compound  space group  functional  estimated E$_{g}$ [eV]
Cs$_{3}$SrF$_{7}$ (cesium strontium fluoride)  No. 8  ML-r²SCAN  1.73
Y-Ni-Pt-Rh compound Y$_{18}$NiPt$_{2}$Rh$_{8}$  No. 123  ML-r²SCAN  0.00
TaVGeC  P-6m2  ML-r²SCAN  0.00
C7Zn4AlN3O2S2  P-1  ML-r²SCAN+rVV10  2.24
Ga$_{4}$Zn$_{4}$KSb$_{3}$P$_{4}$  No. 2  ML-r²SCAN+rVV10  0.57
Tl$_{2}$PdSe$_{2}$ (thallium palladium selenide)  No. 55  ML-r²SCAN+rVV10  0.00
Sc$_{3}$O$_{13}$P$_{2}$  No. 31  ML-PBEsol  0.14
Y$_{15}$Zr$_{22}$N$_{40}$ (yttrium zirconium nitride)  No. 166  ML-r²SCAN  0.00